Properties predicted by machine learning for known or invented materials (not calculations)

| Crystal | Theory | Remark | Unrelaxed Wad [J/m²] |
|---|---|---|---|
| a-HfO2 covered by MoSb | ML-r2SCAN meta-GGA | a learned potential made the glass | 0.3 |
| a-HfO2 covered by largely disordered LuY, with 7 O/nm² at the interface | ML-r2SCAN meta-GGA | a learned potential made the glass | 4.1 |
| a-Al2O3 covered by crystalline MoTiN2 | ML-r2SCAN meta-GGA | a learned potential made the glass | 1.4 |
| Ir3Ru on amorphous HfO2 | ML-r2SCAN meta-GGA | a learned potential made the glass | 2.0 |
| a-Al2O3 covered by crystalline HfOsC2 | ML-r2SCAN meta-GGA | a learned potential made the glass | 1.5 |
| a-ZrO2 covered by Re3Ti, with 2 O/nm² at the interface | ML-r2SCAN meta-GGA | a learned potential made the glass | 3.7 |
| largely disordered NbTc on amorphous ZrO2 with 7 O/nm² between them | ML-r2SCAN meta-GGA | a learned potential made the glass | 3.2 |
| a-SiO2 covered by Mg3Ni | ML-r2SCAN meta-GGA | a learned potential made the glass | 1.1 |
| a-Al2O3 covered by Co3Al, with 4.5 O/nm² at the interface | ML-r2SCAN meta-GGA | a learned potential made the glass | 2.5 |
| a-ZrO2 covered by crystalline MnPd | ML-r2SCAN meta-GGA | a learned potential made the glass | 1.7 |
| a-HfO2 covered by crystalline Mo3Ta | ML-r2SCAN meta-GGA | a learned potential made the glass | 2.8 |
| BaIn on amorphous ZrO2 with 4.5 O/nm² between them | ML-r2SCAN meta-GGA | a learned potential made the glass | 2.9 |